At the ML-r2SCAN+rVV10 with HSE06 band edges level, R-3m Sb2Te3(0001) on P63/mmc BN(0001), fit 2 shows a valence band offset Ev(film) − Ev(substrate) of 2.05 eV. At the ML-r2SCAN+rVV10 with HSE06 band edges level, Fm-3m CaTe(100) on C2/m MgV2O6(001) shows a valence band offset Ev(film) − Ev(substrate) of 3.31 eV. At the ML-r2SCAN+rVV10 with HSE06 band edges level, R3̄m Sr₃P₂O₈(0001) on top of P4/nmm NdOCl(001) (remark: 4f levels left out) shows a valence band offset Ev(film) − Ev(substrate) of 2.72 eV. At the ML-r2SCAN+rVV10 with HSE06 band edges level, F-43m CuBr(110) on I-42d ZnGeAs2(110), fit 2 shows a valence band offset Ev(film) − Ev(substrate) of -0.60 eV. According to ML-r2SCAN+rVV10 with HSE06 band edges, Pm3̄m KMgH₃(110) on top of P4₂/mnm MgH₂(110), fit 2 has a valence band offset Ev(film) − Ev(substrate) of 0.46 eV. At the ML-r2SCAN+rVV10 with HSE06 band edges level, Pna2₁ ZnCl₂(010) on top of P4₂/nmc HfO₂(100) shows a valence band offset Ev(film) − Ev(substrate) of 0.16 eV. At the ML-r2SCAN+rVV10 with HSE06 band edges level, F-43m AlSb(110) on Cmce LaOS(201) shows a valence band offset Ev(film) − Ev(substrate) of 0.81 eV. According to ML-r2SCAN+rVV10 with HSE06 band edges, P4/nmm SmSF(001) on top of C2/m Ga₂O₃(100), fit 2 (remark: 4f levels left out) has a valence band offset Ev(film) − Ev(substrate) of 0.88 eV.